Predictions of a model fitted to DFT:

ML-r²SCAN run on hexagonal Sr-Ag-Au compound Sr15Ag4Au6 (P-6m2) finished: lowest of the three principal unscreened plasma energies = 1.98 eV
ML-r²SCAN+rVV10 run on monoclinic calcium lithium antimonide CaLi3Sb2 (C2/m) finished: lowest of the three principal unscreened plasma energies = 0.97 eV